Y4As6Rh9Pb2 (space group Imm2) by ML-r2SCAN => bulk resistivity × electron mean free path 32 ×10⁻¹⁶ Ω m²
Ca-Ru-Mg compound CaRuMg6 (space group P4/mmm) by ML-r2SCAN => bulk resistivity × electron mean free path 17 ×10⁻¹⁶ Ω m²
platinum cobalt phosphide (PtCo5P) (space group P4/mmm) by ML-r2SCAN => bulk resistivity × electron mean free path 12 ×10⁻¹⁶ Ω m²
NpCu4Pd6Se2S4 (space group I23) by ML-r2SCAN+rVV10 => bulk resistivity × electron mean free path 42 ×10⁻¹⁶ Ω m²
Sc-Au-Pd compound ScAuPd (space group Imma) by ML-r2SCAN => bulk resistivity × electron mean free path 14 ×10⁻¹⁶ Ω m²
Os-In compound Os2In9 (space group P2_1/c) by ML-r2SCAN => bulk resistivity × electron mean free path 32 ×10⁻¹⁶ Ω m²
Sr-Ru-Zn compound SrRu2Zn2 (space group I4/mmm) by ML-r2SCAN => bulk resistivity × electron mean free path 22 ×10⁻¹⁶ Ω m²
nickel iron oxide (Ni2Fe2O7) (space group Fd-3m) by ML-r2SCAN+U => bulk resistivity × electron mean free path 40 ×10⁻¹⁶ Ω m²
thallium cobalt rhodium fluoride (Tl2Co2Rh2F17) (space group C2/m) by ML-r2SCAN+U => bulk resistivity × electron mean free path 134 ×10⁻¹⁶ Ω m²
CaMn3Ga2GePd8 (space group R3m) by ML-r2SCAN => bulk resistivity × electron mean free path 17 ×10⁻¹⁶ Ω m²
Ta4Al2V6B3S5 (space group Cmm2) by ML-r2SCAN => bulk resistivity × electron mean free path 26 ×10⁻¹⁶ Ω m²
Sr-La-Mg-Ni compound SrLaMgNi2 (space group R3m) by ML-r2SCAN => bulk resistivity × electron mean free path 21 ×10⁻¹⁶ Ω m²